We used a machine-learned model to estimate what the named method would give for every value below; these are not calculations or measurements. Some random noise has been added.

Evaluating the best-site segregation energy (interface minus semiconductor interior) for Fe at an interstitial site located at the Si(001)/amorphous In0.8Nb0.2O1.7 boundary (remark: an idealized interface; a learned potential made the glass) with ML-predicted r2SCAN gives -0.94 eV.
[ML-predicted r2SCAN] The segregation energy (minimum dopant energy over interface sites minus its energy within the semiconductor) for the MgY (relaxed from COD 1539461)/SiGe(001) interface with a single Be atom replacing Si (remark: an idealized interface) is -1.0 eV.
If you need the interface segregation energy (lowest-energy interface site minus semiconductor bulk site) for an interstitial H atom in the interfacial region of Sr (fcc)/Si(001) (remark: an idealized interface), ML-predicted r2SCAN gives about -1.4 eV.
The minimum segregation energy (interface minus semiconductor interior, at the most favourable site) obtained with ML-predicted r2SCAN for the Ru interstitial where TiCu2Al meets Si(110) (remark: an idealized interface) is about -1.80 eV.
